{"formula": "P-3m1 BaMg2Bi2(0001) on I-42d MgGeAs2(001)", "xc": "ML-r2SCAN+rVV10 with HSE06 band edges", "valence band offset ΔEv (positive if lower in MgGeAs2) [eV]": 0.56}
{"formula": "K3O24PaS3Sn2Sr9", "sg": "R3", "case": "Bi on the O site", "xc": "ML-DD-RSH-CAM", "remark": "further charges may be stable", "(+/0) donor level above the valence band [eV]": 2.80}